Surrogate-model predictions

Imm2 Cu2GeTe3(101) on Fm-3m CoSi2(111) by estimated r²SCAN+rVV10 -> W$_{sep}$ 1.6 J m⁻²
LaNi$_2$(100) [Fd$\bar{3}$m]/TaO$_2$(110) [P4$_2$/mnm] interface by estimated r²SCAN+rVV10 -> W$_{sep}$ 2.2 J m⁻²
I4/mmm SrGa4(112) on Fm-3m ScSe(100) by estimated r²SCAN+rVV10 -> W$_{sep}$ 0.9 J m⁻²
W(110) [Im$\bar{3}$m]/Co$_2$MnAl(100) [Fm$\bar{3}$m] interface by estimated r²SCAN+rVV10 -> W$_{sep}$ 5.2 J m⁻²